Machine-learning estimates for materials that may not exist (not first-principles results):

ML-DFT (r2SCAN) predicts that the (101) surface plane of monoclinic PtTh (C2/m, no. 12) has a work function of 3.21 eV. ML-HSE06 with spin–orbit coupling gives the InP₀.₃₇₅As₀.₆₂₅/In₀.₃₁₂₅Al₀.₆₈₇₅As₀.₅₆₂₅Sb₀.₄₃₇₅ heterojunction, coherently strained to (001)-oriented InP (remark: this method failed a lab check) an electron barrier from the first layer into the second of 0.98 eV.